Predictions of a model fitted to DFT for real and hypothetical materials (not calculations):

[ML-DFT (r2SCAN)] Sr₅CoAg₂ (space group Pbam): spin polarization at the Fermi level = -3 %